Neural-network predictions (not calculations)

With ML-r2SCAN with HSE06 band edges, we obtain for In on Si's site in Ba2CdSi2O7 (P4/mbm) (in the growth that favours it most) (remark: further charges may be stable) a formation energy with Fermi level in mid gap of 1.8 eV.
Calculations on a nitrogen dopant on a tellurium site (NTe) in RaTe3 (P-421m) (in the growth that favours it most) with ML-r2SCAN+rVV10 with HSE06 band edges (remark: further charges may be stable) yield a formation energy with Fermi level in mid gap of 3.9 eV.
With ML-r2SCAN+rVV10 with HSE06 band edges, we obtain for a vacancy on the oxygen sublattice (VO) in Zn2Cd3OS4 (I-4m2) (in the growth that favours it most) (remark: further charges may be stable) a formation energy with Fermi level in mid gap of 0.3 eV.
With ML-r2SCAN+rVV10 with HSE06 band edges, we obtain for a vacancy on the sulfur sublattice (VS) in Mg2SeS (P-6m2) (in the growth that favours it most) (remark: further charges may be stable) a formation energy with Fermi level in mid gap of 0.4 eV.
Calculations on a boron dopant on an oxygen site (BO) in orthorhombic strontium hafnium oxide (Pnma) (in the growth that favours it most) with ML-r2SCAN with HSE06 band edges (remark: further charges may be stable) yield a formation energy with Fermi level in mid gap of 2.6 eV.
Calculations on a bismuth dopant on a sulfur site (BiS) in KNaCu2TeS (Pmmn) with an ML model of the study of a defect (r2SCAN+rVV10, against HSE06's band edges, with one trapped carrier's self-interaction removed) (remark: further charges may be stable) yield a defect's formation energy in mid-gap, under the growth that favours it of 1.6 eV.
Calculations on an arsenic dopant on a phosphorus site (AsP) in Cu4SiP8 (I41/a) (in the growth that favours it most) with ML-r2SCAN with HSE06 band edges (remark: further charges may be stable) yield a formation energy with Fermi level in mid gap of 0.0 eV.
Calculations on O vacancy in MgCaTi2O6 (Pmc21) (in the growth that favours it most) with ML-r2SCAN with HSE06 band edges (remark: further charges may be stable) yield a formation energy with Fermi level in mid gap of -2.1 eV.
With ML-r2SCAN with HSE06 band edges, we obtain for interstitial H in BeTe (P63mc) (in the growth that favours it most) (remark: further charges may be stable) a formation energy with Fermi level in mid gap of 1.6 eV.
With an ML model of the study of a defect (r2SCAN, against HSE06's band edges), we obtain for a fluorine dopant on an oxygen site (FO) in SrO3 (Aea2) (remark: further charges may be stable) a defect's formation energy in mid-gap, under the growth that favours it of -0.1 eV.
Calculations on potassium in an interstitial position (K_i) in Si2SeS3 (Cm) (in the growth that favours it most) with ML-r2SCAN+rVV10 with HSE06 band edges (remark: further charges may be stable) yield a formation energy with Fermi level in mid gap of 1.4 eV.
With ML-r2SCAN+rVV10 with HSE06 band edges, we obtain for a copper dopant on a tin site (CuSn) in stannic selenide (P-3m1) (in the growth that favours it most) (remark: further charges may be stable) a formation energy with Fermi level in mid gap of 0.9 eV.